{"compound": "P-3m1 PdTe2(0001) on Fm-3m YSb(100)", "method": "ML-r2SCAN+rVV10", "CPD [eV]": 0.8}
{"compound": "tetragonal MnAl(001)/tetragonal Mn₂Au(110) interface", "method": "ML-r2SCAN+rVV10", "CPD [eV]": -0.7}
{"compound": "orthorhombic W₂C(111)/orthorhombic Pd₃Te₂(010) interface", "method": "ML-r2SCAN+rVV10", "CPD [eV]": -0.5}
{"compound": "tetragonal Hf₂Si(211)/hexagonal TaB₂(0001) interface", "method": "ML-r2SCAN+rVV10", "CPD [eV]": -1.0}
{"compound": "cubic ZrMo₂(100)/trigonal Sb₂Te(0001) interface", "method": "ML-r2SCAN+rVV10", "CPD [eV]": -0.7}
{"compound": "rhombohedral PdCoO₂(0001)/hexagonal LiPd(101̄0) interface", "method": "ML-r2SCAN+rVV10", "CPD [eV]": 0.3}
{"compound": "cubic Cr(111)/hexagonal Pt₂B(0001) interface", "method": "ML-r2SCAN+rVV10", "CPD [eV]": -1.6}
{"compound": "tetragonal In(101)/hexagonal TiB₂(0001) interface", "method": "ML-r2SCAN+rVV10", "CPD [eV]": -1.1}
{"compound": "Im-3m W(110) on C2/m Ni3Sn4(001)", "method": "ML-r2SCAN+rVV10", "CPD [eV]": 0.6}
{"compound": "cubic ErAs(100)/hexagonal WC(101̄0) interface", "method": "ML-r2SCAN+rVV10", "CPD [eV]": -1.4}
{"compound": "cubic Cr(100)/cubic Nb₃Sn(111) interface", "method": "ML-r2SCAN+rVV10", "CPD [eV]": 0.0}
{"compound": "orthorhombic Ir₃Si₄(100)/tetragonal Fe₂B(101) interface", "method": "ML-r2SCAN+rVV10", "CPD [eV]": 0.5}
{"compound": "tetragonal NbP(001)/cubic DyH₂(111) interface", "method": "ML-r2SCAN+rVV10", "CPD [eV]": 1.3}
{"compound": "Fm-3m YH2(110) on Pm-3m CuAu3(110)", "method": "ML-r2SCAN+rVV10", "CPD [eV]": -3.0}
{"compound": "R-3m Ti8C5(0001) on Fm-3m PrH2(111)", "method": "ML-r2SCAN+rVV10", "CPD [eV]": 2.1}
{"compound": "rhombohedral PtCoO₂(0001)/orthorhombic Ru₂Si(010) interface, fit 2", "method": "ML-r2SCAN+rVV10", "CPD [eV]": 0.2}
{"compound": "Fm-3m ScSe(100) on Fm-3m ZrN(100)", "method": "ML-r2SCAN+rVV10", "CPD [eV]": 0.9}
{"compound": "monoclinic TaSb₂(001)/trigonal TiSe₂(0001) interface, fit 2", "method": "ML-r2SCAN+rVV10", "CPD [eV]": -1.8}
{"compound": "Fm-3m Pt(100) on P42/mnm MoO2(100)", "method": "ML-r2SCAN+rVV10", "CPD [eV]": -0.4}
{"compound": "tetragonal TiAlN₂(001) [rock salt (100)]/hexagonal TaB₂(0001) interface", "method": "ML-r2SCAN+rVV10", "CPD [eV]": -3.5}
{"compound": "cubic CoSi(110)/monoclinic MoSe₂(010) interface", "method": "ML-r2SCAN+rVV10", "CPD [eV]": 0.2}
{"compound": "orthorhombic IrGe(101)/cubic TiW(100) [bcc (100)] interface", "method": "ML-r2SCAN+rVV10", "CPD [eV]": 1.2}
{"compound": "cubic ZrIr₃(100)/cubic CuS₂(100) interface", "method": "ML-r2SCAN+rVV10", "CPD [eV]": -0.4}
{"compound": "Fd-3m YPt2(111) on Fm-3m Ca(100)", "method": "ML-r2SCAN+rVV10", "CPD [eV]": 1.6}
{"compound": "cubic NdS(100)/cubic ScRh₃(110) interface", "method": "ML-r2SCAN+rVV10", "CPD [eV]": -2.2}
{"compound": "orthorhombic Zr₃AlN(001)/hexagonal Dy(101̄1) interface", "method": "ML-r2SCAN+rVV10", "CPD [eV]": 0.6}
{"compound": "hexagonal Sm(0001)/tetragonal CoPt(001) interface", "method": "ML-r2SCAN+rVV10", "CPD [eV]": -1.9}
{"compound": "cubic Mo(110)/cubic CoSi₂(110) interface", "method": "ML-r2SCAN+rVV10", "CPD [eV]": -0.3}
{"compound": "Fd-3m LaNi2(110) on Pnma PtGe(011)", "method": "ML-r2SCAN+rVV10", "CPD [eV]": -2.0}
{"compound": "cubic Na(111)/tetragonal CoSn₂(110) interface", "method": "ML-r2SCAN+rVV10", "CPD [eV]": -1.9}
{"compound": "cubic ScRh₃(100)/monoclinic NbTe₂(201̄) interface", "method": "ML-r2SCAN+rVV10", "CPD [eV]": -0.2}
{"compound": "tetragonal Mo₅Si₃(101)/tetragonal CrO₂(110) interface, fit 2", "method": "ML-r2SCAN+rVV10", "CPD [eV]": -1.7}